Predictions of a model fitted to DFT for known or invented materials:

| compound | symmetry | method | reflectivity (650 nm) [%] |
|---|---|---|---|
| Na3B20 | Cmmm | ML-DFT-r2SCAN | 11.9 |
| CaPt2Sb2 | I4/mmm | ML-DFT-r2SCAN | 49.6 |
| Pd2Mg2Ga | Immm | ML-DFT-r2SCAN | 65.1 |
| EuMnV2Si2Ru5 | R-3m | ML-DFT-r2SCAN | 57.6 |
| Ba5C24F8 | P3 | ML-DFT-r2SCAN | 26.7 |
| SrAgPt2Al2 | P-3m1 | ML-DFT-r2SCAN | 67.8 |
| Ca2Rh3PdGe4 | P-4m2 | ML-DFT-r2SCAN | 67.0 |
| Sc3Ta2VC6 | C2/m | ML-DFT-r2SCAN | 47.9 |
| Na2TaZn5 | I4/mmm | ML-DFT-r2SCAN | 53.2 |
| Hf2TaO4H4 | P21/m | ML-DFT-r2SCAN | 22.2 |
| NiPt5Cu2 | I4/mmm | ML-DFT-r2SCAN | 72.5 |
| Hf6NiSb2 | P-62m | ML-DFT-r2SCAN | 54.4 |
| La2Au3Sb | Fmmm | ML-DFT-r2SCAN | 49.9 |
| ScTaCu4Si2 | Amm2 | ML-DFT-r2SCAN | 52.8 |
| Y2ZrRh4B4 | Immm | ML-DFT-r2SCAN | 52.9 |
| LaTiMoCd | P-3m1 | ML-DFT-r2SCAN | 59.5 |
| Sc2NiIr5B2 | P4/mbm | ML-DFT-r2SCAN | 53.7 |
| Y3Sn4Al7 | C2/m | ML-DFT-r2SCAN | 64.3 |
| LaCeGa2O2S2 | P4mm | ML-DFT-r2SCAN | 25.1 |
| TaNb3Au2 | Cmmm | ML-DFT-r2SCAN | 62.8 |
| Ca4Al4Cu2Sn5Au7 | Cmcm | ML-DFT-r2SCAN | 58.6 |
| Y3RhZn8 | R3m | ML-DFT-r2SCAN | 56.9 |
| Zr10Cu3Pd5Au2 | Amm2 | ML-DFT-r2SCAN | 56.4 |
| La2Ni3Ga4In | P-4m2 | ML-DFT-r2SCAN | 53.5 |
| La8MgIn4Ag3Ir4 | P21/m | ML-DFT-r2SCAN | 54.3 |
| Sc2Pd3Ag4 | C2/m | ML-DFT-r2SCAN | 46.2 |
| Sc4InPdCu2 | R-3m | ML-DFT-r2SCAN | 44.0 |
| Ni8SiP2 | Immm | ML-DFT-r2SCAN | 60.4 |
| MoMg2 | P6/mmm | ML-DFT-r2SCAN | 58.3 |
| CaTiRu2Sn4 | Pm | ML-DFT-r2SCAN | 49.6 |
| Cu2Zn7Se2 | C2/m | ML-DFT-r2SCAN | 55.7 |
| LaPd6Ge4 | P-6m2 | ML-DFT-r2SCAN | 50.8 |